Neural-network predictions for real and hypothetical materials (not simulated directly):

| crystal | space group | case | theory | ionization potential [eV] |
|---|---|---|---|---|
| strontium chlorate | Fdd2 | (010) slab | ML-r2SCAN meta-GGA | 7.6 |